Within ML-r²SCAN, Re2AlB2 (rhenium aluminum boride) [Cmmm, #65] is found to have a predicted band gap of 0.00 eV.

Within ML-HSE06, Ce2BiH3 [C2/m] is found to have a predicted band gap of 0.67 eV.